Estimates, from a fitted model

# ML-estimated bandgap [eV]; ML-estimated characteristic Debye temperature [K]
KInMo$_{2}$O$_{6}$: 1.24 465
barium thioaluminate: 5.01 291
Ga$_{1.05}$Fe$_{0.95}$O$_{3}$ (C2/m, #12): 2.32 568
LiTi$_{2}$N$_{3}$: 1.29 658
Cu$_{2.03}$Ag$_{0.03}$Zn$_{1.02}$Ge$_{0.57}$Si$_{0.41}$Se$_{4}$: 1.58 266
Cs$_{2}$SeBr$_{4}$I$_{2}$: 1.76 115
Pt$_{0.06}$Mn$_{0.94}$Br$_{2}$: 4.27 162
LiGaCs$_{8}$N$_{4}$: 0.96 123